Machine-learning estimates, not calculations

Q: What does estimated r2SCAN+rVV10 give for a zircon-type YVO4(100)/hexagonal WS2(0001) stack?
A: The ideal work of separation (W_sep) is 0.27 J m⁻².

Task: estimate the estimated r2SCAN+rVV10 result for a cubic InAs(110)/rhombohedral KDyS2(10-14) stack.
Answer: ideal work of separation (W_sep) 0.47 J m⁻²

Task: estimate the estimated r2SCAN+rVV10 result for a hexagonal Ta2GaC(0001)/trigonal CaMg2N2(0001) stack (remark: this method failed a lab check: work of separation).
Answer: ideal work of separation (W_sep) 1.37 J m⁻²

Q: What does estimated r2SCAN+rVV10 give for P63/mmc C(0001) on P-6m2 ZrTe(10-10)?
A: The ideal work of separation (W_sep) is 0.33 J m⁻².

Q: What does estimated r2SCAN+rVV10 give for a tetragonal MoO2(100)/cubic LaPd3(100) stack?
A: The ideal work of separation (W_sep) is 1.97 J m⁻².

Q: What does estimated r2SCAN+rVV10 give for P63/mmc Co(0001) on Pm-3m TbHg(110)?
A: The ideal work of separation (W_sep) is 3.12 J m⁻².

Task: estimate the estimated r2SCAN+rVV10 result for Ag(001)/Y2Si2O7(111) (remark: this method failed a lab check: a work of adhesion's change between two substrates).
Answer: separation work 0.67 J m⁻²

Q: What does estimated r2SCAN+rVV10 give for a TiO2(112) [I41/amd]/defect chalcopyrite ZnAl2Se4(100) stack?
A: The ideal work of separation (W_sep) is 0.74 J m⁻².

Q: What does estimated r2SCAN+rVV10 give for a tetragonal InBi(001)/tetragonal MnGa(001) stack?
A: The ideal work of separation (W_sep) is 1.72 J m⁻².

Q: What does estimated r2SCAN+rVV10 give for a β-Co(111)/B32 LiGa(110) stack?
A: The ideal work of separation (W_sep) is 2.91 J m⁻².

Task: estimate the estimated r2SCAN+rVV10 result for a cubic Th3P4(110)/cubic SnF3(110) stack.
Answer: ideal work of separation (W_sep) 2.21 J m⁻²

Task: estimate the estimated r2SCAN+rVV10 result for a tetragonal NbAs(101)/bct Pa(101) stack.
Answer: ideal work of separation (W_sep) 3.64 J m⁻²

Task: estimate the estimated r2SCAN+rVV10 result for Fe(110) on TiO2(001) (anatase structure) (remark: this method failed a lab check: a work of adhesion's change between two substrates).
Answer: separation work 1.93 J m⁻²

Q: What does estimated r2SCAN+rVV10 give for a rhombohedral B(10-11)/hexagonal BeO(11-20) stack?
A: The ideal work of separation (W_sep) is 1.31 J m⁻².

Q: What does estimated r2SCAN+rVV10 give for a trigonal MgBe2N2(10-11)/cubic Tl2PtCl6(111) stack?
A: The ideal work of separation (W_sep) is 0.67 J m⁻².

Task: estimate the estimated r2SCAN+rVV10 result for an α-W(110)/tetragonal Ca4As2O(001) stack (remark: this method failed a lab check: work of separation).
Answer: ideal work of separation (W_sep) 1.5 J m⁻²